Wherever a method is named below, the value is a machine-learned estimate of what it would give, not a calculation or measurement. Some random noise has been added.

System: the pentaniobium trisilicide/germanium (001) interface with a single silicon atom replacing Ge (remark: an idealized interface); functional: ML-predicted r2SCAN; dopant segregation energy: 0.02 eV.
Within the ML-predicted r2SCAN approximation, the bulk-to-interface segregation energy for an interstitial sulfur atom at the boundary between germanium (110) and a film of tungsten (remark: an idealized interface) takes the value -4.1 eV.
The predicted segregation energy (final minus initial energy as the dopant leaves the semiconductor interior for the best interface site) for an extra lithium atom between lattice sites at the erbium monosilicide (CrB type)/silicon (110) interface (remark: an idealized interface), using ML-predicted r2SCAN, is about -0.3 eV.
In the case of the Li_i defect in the interfacial region of tungsten digermanide/silicon (001) (remark: an idealized interface), the dopant segregation energy (best interface site relative to the semiconductor interior, negative if the interface is preferred) from ML-predicted r2SCAN is -1.0 eV.
Going by ML-predicted r2SCAN, the bulk-to-interface transfer energy (dopant energy at the best interface site minus that in the semiconductor) for cadmium on germanium (001) with an extra molybdenum atom between lattice sites at the interface (remark: an idealized interface) should be about -1.7 eV.
Using ML-predicted r2SCAN, we find that the segregation energy per atom (most stable interface position minus a position inside the semiconductor) for the C_i defect at the junction of Hf4CuSi4 and SiGe (110) (remark: an idealized interface) is -2.2 eV.
Density functional theory with ML-predicted r2SCAN puts the interface segregation energy (referenced to the dopant inside the semiconductor, negative if the best interface site attracts it) for an interstitial iron atom placed at the tantalum disilicide-on-germanium (111) interface (remark: an idealized interface) at -3.4 eV.
In the case of an interface between Yb3Ge5 and SiGe (001) containing sulfur at an interstitial site (remark: an idealized interface), the dopant segregation energy from ML-predicted r2SCAN is -5.4 eV.
Question: For sulfur on the Si sublattice placed at the a-Si0.9Ge0.1O2-on-silicon (001) interface (remark: an idealized interface; a learned potential made the glass), what is the interfacial dopant segregation energy in ML-predicted r2SCAN? Answer: -3.2 eV.
In ML-predicted r2SCAN, the interface segregation energy (lowest-energy interface site minus semiconductor bulk site) associated with a single phosphorus atom replacing Si at the plane of contact between HfW2 and silicon (110) (remark: an idealized interface) is about -1.2 eV.
For the erbium antimonide (rock salt)/silicon (110) heterointerface hosting gallium on the Si sublattice (remark: an idealized interface), the ML-predicted r2SCAN segregation energy is -0.8 eV.
Modelling a single titanium interstitial located at the silicon (110)/tungsten boundary (remark: an idealized interface) with ML-predicted r2SCAN, one finds that the best-site segregation energy is -1.7 eV.
The table lists the ML-predicted r2SCAN bulk-to-interface transfer energy (dopant energy at the best interface site minus that in the semiconductor) for one zinc atom in an interstitial position at the ZrAg (relaxed from COD 1509569)/silicon (001) interface (remark: an idealized interface) as -3.0 eV.
ML-predicted r2SCAN puts the interface segregation energy for interstitial carbon at the interface of thallium on germanium (110) (remark: an idealized interface) at about -0.7 eV.
Density functional theory with ML-predicted r2SCAN puts the segregation energy per dopant atom for a-Tm0.7Al0.3O0.91N0.39 on SiGe3 (001) with sulfur on a host lattice site at the interface (remark: an idealized interface; a learned potential made the glass) at about -3.10 eV.
Note that the ML-predicted r2SCAN dopant segregation energy for a single ruthenium interstitial at the silicon (001) face beneath a layer of barium (remark: an idealized interface) is -1.5 eV.
Method: ML-predicted r2SCAN; property: interface segregation energy (lowest-energy interface site minus semiconductor bulk site); structure: cadmium on silicon (111) with gallium occupying one Si site at the interface (remark: an idealized interface); value: -0.4 eV.
